Surrogate-model predictions

MAX-phase Ti$_2$GaN (0001) with a δ-Ni$_2$Si (100) overlayer; estimated r2SCAN+rVV10; separation work 4.88 J/m2